Machine-learning estimates, not calculations

ML-predicted r2SCAN+rVV10 gives Pnma SnSe(100) on P-3m1 La2O3(01-11) a work of separation W_sep of 0.6 J m-2.
ML-predicted r2SCAN+rVV10 predicts that I4/m Ti4O5(100) on Fm-3m ScN(100) (remark: this method failed a lab check: work of separation) has a work of separation W_sep of 1.3 J m-2.
ML-predicted r2SCAN+rVV10 gives Imm2 Cu2GeTe3(101) on P63/mmc PdTe(0001) a work of separation W_sep of 1.2 J m-2.